Estimated by a model fitted to DFT

Within ML-predicted HSE06, the first-neighbour pair formed by the C-on-Ge substitution and a single Cl atom replacing Ge in diamond-cubic Ge (space group Fd-3m) is found to have a binding energy with the Fermi level at mid-gap of 0.92 eV.
Within ML-HSE06, the 1NN complex of a single Al atom replacing Y with one Cu atom in an interstitial position in cubic Y2O3 (space group Ia-3) is found to have a binding energy of the neutral pair of 0.91 eV.
Within estimated HSE06, Au on Si's site next to interstitial Ge in zinc-blende SiGe (space group F-43m) (an ordered alloy) (remark: shallow levels aren't counted) is found to have a charge transition level (0/-1) below the conduction band minimum of 0.31 eV.
Within ML-estimated HSE06, a nearest-neighbor pair of an extra, interstitial F atom and an As vacancy in zinc-blende GaAs is found to have a binding energy (positive if they attract) (v_As(+1) + F_i(+1) → v_As–F_i(+2)) of 1.72 eV.
A nearest-neighbor pair of substitutional Ta on the Zr sublattice and Al replacing a Zr atom in Hf0.5Zr0.5O2 in hafnia's polar orthorhombic form, with Hf and Zr in alternate (001) planes was studied in ML-HSE06 (remark: shallow levels aren't counted), where its transition level above valence band (+2/+1) equals 0.42 eV.
The Si_N substitutional defect directly beside substitutional Zr on the Al site in wurtzite AlN was studied in ML-predicted HSE06, where its equilibrium binding energy at the valence band's top equals -1.01 eV.
Within surrogate HSE06, Sr replacing a Si atom paired with a F interstitial in α-quartz SiO2 (remark: shallow levels aren't counted) is found to have a +2/+1 charge-state transition energy above the VBM of 0.28 eV.
Within ML-HSE06, the nearest-neighbour configuration of one Ti atom in place of a host La atom and a single Y atom replacing La in hexagonal La2O3 (remark: shallow levels aren't counted) is found to have a 0/-1 charge-state transition energy above the VBM of 4.43 eV.
Substitutional F on the O sublattice paired with Sr in place of one Al atom in θ-Al2O3 was studied in ML-predicted HSE06, where its fixed-charge binding energy (q = +1) equals 0.87 eV.
A nearest-neighbor pair of antimony replacing a silicon atom and indium replacing a carbon atom in 4H-SiC was studied in ML-estimated HSE06, where its charge-neutral pair binding energy equals 2.15 eV.
Substitutional C on the Se sublattice paired with Ti on the W site in 2H-WSe2 was studied in ML-predicted HSE06 (remark: shallow levels aren't counted), where its -1/-2 ionization level above the VBM equals 0.8 eV.
Within surrogate HSE06, the Hf-on-Si substitution next to a single Cd atom replacing Si in β-Si3N4 is found to have a binding energy for E_F pinned at the valence band's top of 0.37 eV.
A complex of a Nb atom occupying a Ge site and interstitial Ni in quartz-type GeO2 was studied in ML-predicted HSE06, where its binding energy for Nb_Ge(+1) + Ni_i(+2) → Nb_Ge–Ni_i(+3) equals -1.21 eV.
Within ML-r2SCAN, the +2 state of interstitial Ti in ZnSe (space group F-43m) (zinc-blende) is found to have a rate-limiting migration barrier of 1.21 eV.
Within ML-HSE06, substitutional Ca on the Hf sublattice paired with interstitial C in monoclinic HfO2 is found to have a binding energy evaluated at mid-gap of 2.73 eV.
Within ML-estimated HSE06, Mo at a Ga site paired with a Ga_i interstitial in β-Ga2O3 (remark: shallow levels aren't counted) is found to have a thermodynamic charge transition level (+1/-1) from the valence band of 4.15 eV.
The 1NN complex of the Cu interstitial with As substituting for C in diamond was studied in estimated HSE06, where its complex binding energy, As_C(+1) + Cu_i(+1) → As_C–Cu_i(+2) equals -1.3 eV.
S interstitial in charge state 0 in zinc-blende ZnTe was studied in ML-HSE06, where its rate-limiting migration barrier equals 0.69 eV.
Within ML-predicted HSE06, Ti at a site normally held by B adjacent to the S-on-As substitution in zinc-blende BAs is found to have a binding energy (positive if they attract) (S_As(+1) + Ti_B(0) + e⁻ → S_As–Ti_B(0)) of 1.09 eV.
A Ga_Sr substitution paired with Ga on the Sr site in antiferrodistortive SrTiO3 was studied in surrogate HSE06, where its binding energy (Fermi level at the host's own trapped hole's level) equals 0.12 eV.
Within ML-predicted HSE06, the Ta_Ti substitutional defect immediately neighbouring Ge at a site normally held by Ti in anatase TiO2 is found to have a binding energy (positive if they attract) (between neutral defects) of 0.02 eV.
Within surrogate r2SCAN, Ru migration by the interstitial mechanism in ZnS (space group F-43m) (zinc-blende, charge +3) is found to have a migration barrier of 1.17 eV.
A complex of substitutional Pd on the Si site and Zn occupying one Si site at nearest-neighbour separation in silicon was studied in ML-predicted HSE06, where its binding energy evaluated at mid-gap equals 1.72 eV.
Within ML-estimated r2SCAN, the F_Te-V_Te pair in the +3 charge state in zinc-blende CdTe is found to have a kinetic barrier to long-range diffusion of 1.15 eV.